Surrogate-model predictions

{"formula": "Td-WTe₂(001) on tetragonal BaAu₂O₄(112)", "xc": "estimated r²SCAN+rVV10", "remark": "this method failed a lab check: work of separation", "work of separation [J/m²]": 1.03}
{"formula": "cubic Ti₂C(110) on orthorhombic LaYO₃(100)", "xc": "estimated r²SCAN+rVV10", "remark": "this method failed a lab check: work of separation", "work of separation [J/m²]": 2.58}
{"formula": "cubic PbS(111) on tetragonal Cs₂HgO₂(001)", "xc": "estimated r²SCAN+rVV10", "work of separation [J/m²]": 0.42}
{"formula": "rhombohedral RbTbSe₂(101̄4) on rhombohedral RbNdSe₂(101̄4)", "xc": "estimated r²SCAN+rVV10", "work of separation [J/m²]": 0.96}